| formula | symmetry | theory | E$_{coh}$ [eV per atom] |
|---|---|---|---|
| Li$_2$Pr$_2$Ge$_3$ | #63 | ML-r²SCAN | 4.06 |
| Li$_2$PdGe | #131 | ML-r²SCAN | 3.29 |
| Y$_2$V$_2$InSiS$_6$ | #1 | ML-r2SCAN+rVV10 | 5.16 |
| Y$_4$Pd$_3$Pt | #25 | ML-r²SCAN | 5.35 |
| Zn6P2OSe3 | C2/m | ML-r2SCAN+rVV10 | 3.01 |
| Be2TeSe | P-4m2 | ML-r2SCAN+rVV10 | 3.91 |
| YZr10Ti6N9 | C2 | ML-r²SCAN | 6.53 |
| TlSbCuCl$_6$ | #5 | ML-r2SCAN+rVV10 | 2.88 |
| AlTiTaN4 | Pmma | ML-r²SCAN | 6.46 |
| Mg$_3$Hf$_4$N$_8$ | #12 | ML-r²SCAN | 6.06 |
| ZrNbO$_4$ | #109 | ML-r²SCAN | 7.08 |
| Zn$_9$In$_4$Te$_{11}$ | #6 | ML-r2SCAN+rVV10 | 2.63 |
| AuGa$_{11}$ | #194 | ML-r²SCAN | 2.79 |
| K$_2$AgAuCl$_6$ | #225 | ML-r2SCAN+rVV10 | 2.94 |
| EuTc$_3$AsF$_{24}$ | #148 | ML-r2SCAN+rVV10 | 4.15 |
| Sr$_2$TiTe$_4$ | #82 | ML-r2SCAN+rVV10 | 4.01 |